Surrogate-model predictions

compound, system, functional, remark, position of the +2/+1 level above the VBM [eV]
monoclinic HfO2, O at a site normally held by Hf immediately neighbouring interstitial Na, ML-estimated HSE06, shallow levels aren't counted, 1.13